Compound & Symmetry & Theory & Result \\
\hline
Ag5(VO4)Se & P4/nmm & ML-r2SCAN shifted to the HSE06 gap & estimated absorption onset energy minus bandgap 0.396 eV \\
La6H12BO4V2Br & P1 & ML-r2SCAN + spin-orbit coupling & spin-orbit-induced spin splitting in the valence band 6.02 meV \\